{"compound": "FeIn2GaAlO6N", "space_group": "P63mc", "method": "ML-r2SCAN+U", "mh* [m_0]": 4.7}
{"compound": "La12ScIn3", "space_group": "P321", "method": "ML-r2SCAN", "bulk modulus K [GPa]": 32.9}
{"compound": "trigonal silica (01-11)/rhombohedral lanthanum aluminate (0001) heterostructure, lattice match 3", "method": "ML-r2SCAN+rVV10 with HSE06 band edges", "band offset VBM(film) − VBM(substrate) [eV]": -1.02}
{"compound": "YF3 (yttrium trifluoride)", "space_group": "Pnma", "system": "substitutional Mg on the Y site (Mg_Y)", "method": "ML-r2SCAN with HSE06 band edges", "remark": "further charges may be stable", "E(0/1−) - E_VBM [eV]": 2.64}
{"compound": "a-Ti0.68La0.16Y0.09Si0.07O1.875", "method": "ML-r2SCAN+rVV10", "remark": "a learned potential made the glass", "ΔE_form [eV atom⁻¹]": -3.45}
{"compound": "CuNi7Ta16O48", "space_group": "P-1", "method": "ML-r2SCAN", "r2SCAN-calculated ε_inf": 5.27}
{"compound": "LaMnN2", "space_group": "C2", "system": "Mn migration by the interstitial mechanism, charge: 3, path: the easiest", "method": "ML-r2SCAN on a learned potential's paths", "diffusion energy barrier [eV]": 1.04}
{"compound": "CdxMg1−xTe (x = 0.5)/Zn0.1875Cd0.8125Se0.25Te0.75 on CdSe0.375Te0.625(001)", "method": "ML-HSE06 + spin-orbit coupling", "remark": "this method failed a lab check", "band offset CBM(second layer) − CBM(first layer) [eV]": -0.67}
{"compound": "Ba2Ca2Be3CoS8", "space_group": "P1", "method": "ML-r2SCAN", "shear modulus G [GPa]": 29.7}
{"compound": "Np3Te4Se2", "space_group": "Fm-3m", "method": "ML-PBEsol + spin-orbit coupling", "bulk resistivity at room temperature [uOhm cm]": 141}
{"compound": "benitoite-type BaTiSi3O9 (0001)/trigonal CaCd2As2 (10-11) heterostructure", "method": "ML-r2SCAN+rVV10 with HSE06 band edges", "band offset VBM(film) − VBM(substrate) [eV]": -3.45}
{"compound": "RhSb2 (rhodium diantimonide)", "space_group": "P2_1/c", "system": "temperature: 300", "method": "ML-r2SCAN", "isotropic average of the lattice thermal conductivity tensor at 300 K without isotopic disorder (phonon Boltzmann equation, r2SCAN meta-GGA) [W/m·K]": 16.5}
{"compound": "NaTbO2", "space_group": "I41/amd", "method": "ML-r2SCAN", "isotropic average of the lattice thermal conductivity tensor at 300 K without isotopic disorder (phonon Boltzmann equation, r2SCAN meta-GGA) [W/m·K]": 6.8}
{"compound": "Rb4Th2(P2Se6)3", "space_group": "P-1", "system": "Au on Se's site", "method": "ML-r2SCAN+rVV10 with HSE06 band edges", "remark": "further charges may be stable", "E(1+/0) - E_VBM [eV]": 0.97}
{"compound": "ordered ZnSe0.5S0.5", "space_group": "P-4m2", "method": "ML-r2SCAN and r2SCAN+rVV10", "static relative permittivity": 9.0}
{"compound": "tetragonal TiAlN2 (001) [rock salt (100)]/orthorhombic calcium titanate (010), lattice match 4", "method": "ML-r2SCAN+rVV10 with HSE06 band edges", "remark": "this method failed a lab check", "electron Schottky barrier [eV]": 0.16}